Estimates, from a fitted model

Te0.99Se0.01 has an ML-estimated shear wave velocity that is 1.6 mm/μs.
Rb4Mg2ZnI6Cl4 has an ML-estimated melting point that is 761 K.
rhombohedral silver metaborate (AgBO₂) [R-3m] has an ML-estimated bandgap that is 3.0 eV.
Zn2Mg0.75Ca0.25Si2O7 has an ML-estimated bandgap that is 7.5 eV.
CsSbSO4F2 has an ML-estimated thermal conductivity that is 0.69 W/(m K).
AlZnSiN₃ has an ML-estimated bandgap that is 4.8 eV.
Li3SbHOF7 has an ML-estimated volume per atom that is 10.8 Å³ per atom.
the zinc titanium selenide ZnTiSe₃ has an ML-estimated bandgap that is 0.9 eV.
GaCoO3 has an ML-estimated energy of formation that is -1.60 eV per atom.
calcium arsenate (Ca₃(AsO₄)₂) has an ML-estimated bandgap that is 6.6 eV.
Yb₁.₂₇Sc₀.₇₃Si₂O₇ has an ML-estimated thermal conductivity that is 5.6 W/(m K).
hexagonal K₃La₉B₈O₂₇ [P-62m] has an ML-estimated lattice parameter c that is 6.41 ångströms.
the yttrium titanium copper telluride Y₀.₉₅Ti₀.₀₅CuTe₂ has an ML-estimated bandgap that is 0.41 eV.
the calcium barium lead oxide Ca₀.₂Ba₀.₈PbO₃ has an ML-estimated bandgap that is 1.7 eV.
Cr₂H₂O₇ has an ML-estimated volume per atom that is 12.3 Å³ per atom.
CaO6 has an ML-estimated hardness that is 3.39 gigapascals.